Compound  Symmetry  Case  Functional  Remark  Result
KAg2NbSe4  Ama2  (010) surface, from the bulk band edges  ML-r²SCAN+rVV10  -  ionization energy 5.0 eV
LaY0.75Sc0.25O3/BaSnO3 heterojunction (substrate: KTaO3(001))  -  -  an ML model of a dielectric-dependent hybrid+SOC  this method failed a lab check  hole barrier from the first layer into the second 0.6 eV